Machine-learning estimates for known or invented materials

Task: estimate the ML-r2SCAN+rVV10 result for rhombohedral In7AsSe3S7 (R3m, no. 160) (at 300 K).
Answer: lattice thermal conductivity κl in the absence of isotopic disorder 1.55 W m-1 K-1

Task: estimate the ML-r2SCAN+rVV10 result for rhombohedral Ba2SbCl (R-3m, no. 166) (at 300 K).
Answer: lattice thermal conductivity κl in the absence of isotopic disorder 1.54 W m-1 K-1

Task: estimate the ML-DFT-r2SCAN result for orthorhombic NaTl3S2 (Pmc2_1, no. 26) (at 300 K).
Answer: lattice thermal conductivity κl in the absence of isotopic disorder 0.42 W m-1 K-1

Q: What does ML-DFT-r2SCAN give for LiBe2BS4 (I-4)?
A: The direction-averaged phonon thermal conductivity of the isotopically pure crystal at room temperature from the Boltzmann transport equation with r2SCAN is 37 W m-1 K-1.

Q: What does ML-r2SCAN+rVV10 give for monoclinic C4H10N2O (P2_1/c, no. 14)?
A: The direction-averaged phonon thermal conductivity of the isotopically pure crystal at room temperature from the Boltzmann transport equation with r2SCAN is 2.04 W m-1 K-1.

Q: What does ML-DFT-r2SCAN give for orthorhombic Al2Ga2HgO7 (Cmm2, no. 35)?
A: The direction-averaged phonon thermal conductivity of the isotopically pure crystal at room temperature from the Boltzmann transport equation with r2SCAN is 4.0 W m-1 K-1.

Q: What does ML-DFT-r2SCAN give for monoclinic Sr3Tb4O9 (P2_1, no. 4) (temperature: 300)?
A: The direction-averaged phonon thermal conductivity of the isotopically pure crystal at room temperature from the Boltzmann transport equation with r2SCAN is 2.01 W m-1 K-1.

Q: What does ML-r2SCAN+U give for trigonal K3ScMn4TlFe3F24 (P312, no. 149) (at 300 K)?
A: The lattice thermal conductivity κl in the absence of isotopic disorder is 0.91 W m-1 K-1.

Task: estimate the ML-DFT-r2SCAN result for rhombohedral SbF3 (R-3c, no. 167).
Answer: direction-averaged phonon thermal conductivity of the isotopically pure crystal at room temperature from the Boltzmann transport equation with r2SCAN 1.24 W m-1 K-1

Task: estimate the ML-DFT-r2SCAN result for rhombohedral Ga8Sn2GeBPO21 (R3m, no. 160).
Answer: direction-averaged phonon thermal conductivity of the isotopically pure crystal at room temperature from the Boltzmann transport equation with r2SCAN 4.1 W m-1 K-1

Q: What does ML-r2SCAN+rVV10 give for orthorhombic Bi2Ge2S5 (Pnma, no. 62) (at 300 K)?
A: The lattice thermal conductivity κl in the absence of isotopic disorder is 1.41 W m-1 K-1.

Q: What does ML-DFT-r2SCAN give for orthorhombic Li3NSeO3 (Fmmm, no. 69) (at 300 K)?
A: The lattice thermal conductivity κl in the absence of isotopic disorder is 6.7 W m-1 K-1.

Task: estimate the ML-r2SCAN+U result for GaIrV2O8 (Cm) (at 300 K).
Answer: lattice thermal conductivity κl in the absence of isotopic disorder 7.5 W m-1 K-1

Task: estimate the ML-DFT-r2SCAN result for Ba3HfSnWN6 (P4/m) (at 300 K).
Answer: lattice thermal conductivity κl in the absence of isotopic disorder 2.11 W m-1 K-1

Task: estimate the ML-DFT-r2SCAN result for Ti2Ni2GaBi (I-42d) (temperature: 300).
Answer: direction-averaged phonon thermal conductivity of the isotopically pure crystal at room temperature from the Boltzmann transport equation with r2SCAN 10.0 W m-1 K-1

Task: estimate the ML-DFT-r2SCAN result for orthorhombic Al5P3Se3 (Pmm2, no. 25).
Answer: direction-averaged phonon thermal conductivity of the isotopically pure crystal at room temperature from the Boltzmann transport equation with r2SCAN 16.7 W m-1 K-1

Q: What does ML-DFT-r2SCAN give for monoclinic CuTiTaO5 (P2_1/c, no. 14) (at 300 K)?
A: The lattice thermal conductivity κl in the absence of isotopic disorder is 2.38 W m-1 K-1.

Q: What does ML-DFT-r2SCAN give for monoclinic FeCo2O4 (C2/c, no. 15) (at 300 K)?
A: The lattice thermal conductivity κl in the absence of isotopic disorder is 20.2 W m-1 K-1.

Q: What does ML-DFT-r2SCAN give for triclinic KSnSbSe4 (P1, no. 1) (at 300 K)?
A: The lattice thermal conductivity κl in the absence of isotopic disorder is 0.44 W m-1 K-1.

Q: What does ML-r2SCAN+rVV10 give for CsMgNpTe3 (Cmcm) (at 300 K)?
A: The lattice thermal conductivity κl in the absence of isotopic disorder is 1.17 W m-1 K-1.

Q: What does ML-r2SCAN+rVV10 give for rhombohedral GaSiSe (R-3m, no. 166) (temperature: 300)?
A: The direction-averaged phonon thermal conductivity of the isotopically pure crystal at room temperature from the Boltzmann transport equation with r2SCAN is 27.4 W m-1 K-1.

Q: What does ML-DFT-r2SCAN give for orthorhombic Na4NbV3O12 (P2_12_12_1, no. 19) (at 300 K)?
A: The lattice thermal conductivity κl in the absence of isotopic disorder is 0.99 W m-1 K-1.

Q: What does ML-r2SCAN+rVV10 give for FeTeSe (P212121) (at 300 K)?
A: The lattice thermal conductivity κl in the absence of isotopic disorder is 6.1 W m-1 K-1.

Task: estimate the ML-r2SCAN+U result for NdV2O5 (P63) (at 300 K).
Answer: lattice thermal conductivity κl in the absence of isotopic disorder 4.5 W m-1 K-1

Q: What does ML-r2SCAN+rVV10 give for monoclinic Sc4N2Te2S (C2/m, no. 12) (at 300 K)?
A: The lattice thermal conductivity κl in the absence of isotopic disorder is 5.9 W m-1 K-1.

Q: What does ML-r2SCAN+rVV10 give for monoclinic GdAu3O6 (C2/m, no. 12) (at 300 K)?
A: The lattice thermal conductivity κl in the absence of isotopic disorder is 11.9 W m-1 K-1.

Q: What does ML-DFT-r2SCAN give for monoclinic Na3Ga2ClO4 (P2_1, no. 4)?
A: The direction-averaged phonon thermal conductivity of the isotopically pure crystal at room temperature from the Boltzmann transport equation with r2SCAN is 2.23 W m-1 K-1.

Task: estimate the ML-r2SCAN+rVV10 result for rhombohedral RbGdSeS (R3m, no. 160) (at 300 K).
Answer: lattice thermal conductivity κl in the absence of isotopic disorder 3.8 W m-1 K-1

Task: estimate the ML-r2SCAN+rVV10 result for Cd6Te5S (P3m1) (temperature: 300).
Answer: direction-averaged phonon thermal conductivity of the isotopically pure crystal at room temperature from the Boltzmann transport equation with r2SCAN 2.69 W m-1 K-1

Task: estimate the ML-DFT-r2SCAN result for Sm3MnCrS7 (P63) (at 300 K).
Answer: lattice thermal conductivity κl in the absence of isotopic disorder 1.66 W m-1 K-1

Q: What does ML-r2SCAN+rVV10 give for orthorhombic CsKCdSiS4 (Pca2_1, no. 29) (temperature: 300)?
A: The direction-averaged phonon thermal conductivity of the isotopically pure crystal at room temperature from the Boltzmann transport equation with r2SCAN is 0.51 W m-1 K-1.

Task: estimate the ML-DFT-r2SCAN result for tetragonal ZnBe3O4 (I-42m, no. 121).
Answer: direction-averaged phonon thermal conductivity of the isotopically pure crystal at room temperature from the Boltzmann transport equation with r2SCAN 43 W m-1 K-1